K6O20Se6Zn5 (space group R-3m, #166)
functional: ML-r2SCAN
hole mass (along c): 12.3 m_e

As2La4NdO6Ta2Zr4 (space group I4mm, #107)
functional: ML-r2SCAN
states at Fermi level: 0.348 per eV per atom

MgS2Zn (space group I-42d, #122)
functional: ML-r2SCAN
refractive index: 2.12

Pd2HgGeSeS3 (space group Cm), interstitial H, in the growth that favours it most
functional: ML-r²SCAN with HSE06 band edges
remark: further charges may be stable
formation energy with Fermi level at valence band top (charge -1): 2.66 eV

AgLa2S4 (space group P21/c, #14), La on the S site (La(S))
functional: ML-r²SCAN with HSE06 band edges
remark: further charges may be stable
transition level below conduction band (0/-1): 0.64 eV

Al4MnPd3Pt7Ru (space group Imm2, #44)
functional: ML-r2SCAN
magnetisation: 0.010 T

AlBi3O6 (space group R-3, #148)
functional: ML-r2SCAN
strongest infrared line's intensity: 2382 km/mol

Ag3Hf2 (space group P4/nmm, #129)
functional: ML-r2SCAN
cohesive energy with spin-orbit coupling: 4.21 eV/atom

CrIrSn (space group Imm2, #44)
functional: ML-r2SCAN
Debye temperature: 302 K

Ag3PO4(110) [P-43n] contacted by LaCu2(10-10) [P6/mmm]
functional: ML-r²SCAN+rVV10 with HSE06 band edges
remark: this method failed a lab check
hole barrier: 1.65 eV

La8Pd5 (space group C2/m, #12)
functional: ML-r²SCAN+rVV10
formation energy with spin-orbit coupling: -0.65 eV/atom

LiNbTa (space group Ima2, #46)
functional: ML-r2SCAN
reflectance (650 nm): 59.9 %

Bi2O5Zn (space group Pbca, #61), temperature: 300 K
functional: ML-r2SCAN
lattice thermal conductivity (c): 1.57 W/(m K)

As2Ca6Ir (space group P-62m, #189)
functional: ML-r²SCAN+rVV10
lowest plasma frequency: 0.89 eV

ClHoO (space group P4/nmm, #129), temperature: 300 K
functional: ML-r2SCAN
lattice thermal conductivity (c): 1.52 W/(m K)

CsFrMg2O3 (space group Pnnm, #58)
functional: ML-r2SCAN
density: 5.48 g/cm³

Sr2CoNbO6 (space group P21/c)
functional: ML-r²SCAN+U
net magnetic moment: 0.000 μB per atom

As2Ba4O (space group I4/mmm, #139)
functional: ML-r²SCAN and r²SCAN+rVV10
birefringence: 0.132

CeP3Y2 (space group I4/mmm, #139)
functional: ML-r2SCAN
interband ε2 (2 eV): 9.7

BaInPd (space group P-6m2, #187)
functional: ML-r2SCAN
resistivity times mean free path along best axis: 13.8 ×10⁻¹⁶ Ω m²

In4STi (space group I4/mcm, #140)
functional: ML-r2SCAN
interband ε2 (1.5 eV): 28.2

Hf2Bi2S7 (space group Imm2)
functional: ML-r²SCAN+rVV10
formation energy with spin-orbit coupling: -1.05 eV/atom

Ca2As6P3N3O26 (space group P21)
functional: ML-r²SCAN+U
hole density of states mass: 8.9 m_e

MnNb2PdZr (space group I-4m2, #119)
functional: ML-r2SCAN
elastic constant (C11): 201 GPa

Ba2Ga3Si2 (space group C2/m, #12)
functional: ML-r2SCAN
elastic constant (C66): 30.6 GPa

HfNi5Ti4 (space group P4/mmm, #123)
functional: ML-r2SCAN
interband ε2 (3 eV): 18.2

BaSe4SnZn (space group Fdd2, #43), temperature: 300 K
functional: ML-r2SCAN
median lifetime (heat carriers): 16.2 ps

Pt(111) on rock salt-type TaC(001)
functional: ML-r²SCAN+rVV10
remark: this method failed a lab check
contact angle: 46 degrees

MnCu2Ag (space group Fm-3m)
functional: ML-r2SCAN
reflectance (650 nm): 63.7 %

CuRhTh2 (space group Pmc21, #26)
functional: ML-r2SCAN
size of the spin polarisation at Fermi level: 4.2 %

InAlAs (In fraction 0.6875)/In0.0625Ga0.9375P0.625Sb0.375 interface grown on InP(110)
functional: ML-HSE06 with spin–orbit coupling
estimated first layer's gap: 1.03 eV

Ni3O11Pt2Sr2 (space group Cc, #9)
functional: ML-r²SCAN+U shifted to the HSE06 gap
refractive index at 589 nm (along c): 2.35